BaGeO3 (barium germanate) (space group R-3), (0001) surface plane, from the bulk band edges / ML-HSE06 / E_vac − E_VBM: 3.94 eV
Bi (space group R-3m), dilute Ru solute / ML-r2SCAN+rVV10 / heat of solution ΔH_sol from the pure element: 2.42 eV
ZnxSr1−xO (x = 0.6) gate dielectric on Ge7Sn / ML-r2SCAN with hybrid band edges (remark: a learned potential made the glass; this method failed a lab check) / conduction-band offset (Zn0.6Sr0.4O1 minus Ge7Sn): 1.42 eV
a-SiO2/a-HfO2 heterostructure with a ternary oxide interlayer of 75 cation% Al and 25 cation% Ti / ML-r2SCAN (remark: a learned potential made the glass; this method failed a lab check; the HfO2 is largely crystalline) / threshold voltage shift: 0.170 V